| Compound | Symmetry | Case | Functional | Remark | Result |
|---|---|---|---|---|---|
| Ti2RuIn3 | P63/mmc | (10-10) surface | an ML model of the study of adsorption in HSE06 (starting from r2SCAN's structures) | - | ΔE$_{ads}$(OH) at the HSE06 level -1.68 eV |
| non-crystalline Fe$_{47}$S$_{29}$Sn$_{24}$ | - | - | ML-r2SCAN+rVV10 | a learned potential made the glass | ΔE$_{f}$ -0.05 eV per atom |
| Sr impurity in Ag at T = 400 K | - | - | ML-DFT-r2SCAN | - | Gibbs energy of GB segregation -0.99 eV |
| rhombohedral W$_{3}$Pd$_{18}$Co$_{5}$Fe$_{2}$ | #160 | - | ML-DFT-r2SCAN | - | bulk elastic modulus 201 GPa |
| In$_{x}$Ga$_{1-x}$P (x = 0.3125)/AlAs$_{1-x}$P$_{x}$ (x = 0.625) heterojunction grown on GaAs(110) | - | - | ML-HSE06 with spin–orbit coupling | this method failed a lab check | VBO (In$_{0.3125}$Ga$_{0.6875}$P − AlAs$_{0.375}$P$_{0.625}$) 0.33 eV |
| AgAlGe2As4 | C2/m | - | ML-DFT-r2SCAN | - | predicted energy band gap 0.00 eV |
| monoclinic ScKGeSe$_{3}$ | #11 | (10$\bar{2}$) slab, from the bulk band edges | ML-DFT-HSE06 | - | ionization potential (IP) 4.35 eV |
| orthorhombic CaZrKF$_{7}$ | #53 | - | ML-DFT-r2SCAN | - | valence-band hole effective mass 22.1 m_0 |
| VO2F·H2O | P21 | - | ML-r2SCAN+rVV10 | - | effective mass of electrons 3.6 m_0 |
| orthorhombic MgCa$_{2}$Sb$_{2}$ | #36 | (010) slab, from the bulk band edges | ML-DFT-HSE06 | - | ionization potential (IP) 3.41 eV |
| monoclinic HgNa$_{2}$Ge$_{4}$TeSe$_{2}$S$_{4}$ | #9 | - | ML-DD-r2SCANH with spin-orbit coupling | - | predicted energy band gap 2.23 eV |
| hexagonal IrRe$_{6}$B$_{3}$ | #186 | Re and Ir on each other's sites, charge: 0 | ML-DFT-r2SCAN | - | formation energy of a pair of neighbouring anti-site defects 0.11 eV |
| ML PbI$_{2}$/Td-WTe$_{2}$ interface | - | - | ML-r2SCAN+rVV10 | - | work of adhesion W$_{adh}$ for rigid separation 0.19 J/m2 |
| BaSrH4 | P4/nmm | (001) surface | ML-DFT-r2SCAN | - | surface energy per unit area 0.31 J/m2 |
| triclinic Zr$_{3}$MgBa$_{2}$S$_{6}$ | #1 | - | ML-DFT-r2SCAN | - | clamped-ion permittivity ε$_{∞}$ computed with the r2SCAN functional 12.5 |
| monoclinic RuVBeO$_{6}$ | #7 | (100) slab | ML-DFT-r2SCAN | - | surface energy per unit area 0.87 J/m2 |